Approximate values from a learned model for materials that may not exist

ML-r2SCAN with HSE06 band edges run on BaHfSi3O9 [P-6c2], substitutional P on the Si site, Δμ at the growth limit of lowest defect ΔHf (remark: further charges may be stable) finished: formation energy with the Fermi level at midgap = 0.07 eV
ML-r2SCAN+rVV10 run on NiAl(110) on a δ-MoN-structured MoN(10−11) substrate (remark: this method failed a lab check) finished: work of separation W_sep = 3.02 J m⁻²